Machine-learning estimates, not calculations

We ran estimated r²SCAN+rVV10 on hexagonal CuS (0001)/cubic TmIn3 (110) and found that its work of separation is 2.04 J/m². We ran estimated r²SCAN+rVV10 on V(110) on YTaO4(−111) (M′-fergusonite structure) (remark: this method failed a lab check: a work of adhesion's change between two substrates) and found that its work of separation is 2.17 J/m². We ran estimated r²SCAN+rVV10 on tetragonal MoSi2 (110)/trigonal La2O3 (0001) (remark: this method failed a lab check: work of separation) and found that its work of separation is 1.14 J/m². When tetragonal CsAuCl3 (112)/cubic BaZrO3 (110) is calculated with estimated r²SCAN+rVV10, the work of separation is 0.68 J/m². We ran estimated r²SCAN+rVV10 on I4/mmm In(001) on Pnnm NiSb2(101) and found that its work of separation is 1.24 J/m². When tetragonal ZnF2 (100)/cubic LaAlO3 (110) is calculated with estimated r²SCAN+rVV10, the work of separation is 2.07 J/m². We ran estimated r²SCAN+rVV10 on cubic Au (100)/orthorhombic BaMgF4 (010) (remark: this method failed a lab check: work of separation) and found that its work of separation is 0.44 J/m². When monoclinic NbSe3 (001)/cubic Au (110) is calculated with estimated r²SCAN+rVV10, the work of separation is 1.11 J/m². We ran estimated r²SCAN+rVV10 on the OsO2 (110) (rutile type)–Li (110) interface (remark: this method has passed no lab check, and failed one on pairs that react) and found that its work of separation is 2.75 J/m². We ran estimated r²SCAN+rVV10 on P63/m Nb3S4(10-10) on P63/mmc Pt2Si3(0001) and found that its work of separation is 1.81 J/m². We ran estimated r²SCAN+rVV10 on cubic LiGa (110)/tetragonal Ti5Se4 (100) and found that its work of separation is 0.9 J/m². We ran estimated r²SCAN+rVV10 on R-3c Cr2O3(0001) on Fm-3m PbS(111) and found that its work of separation is 1.05 J/m².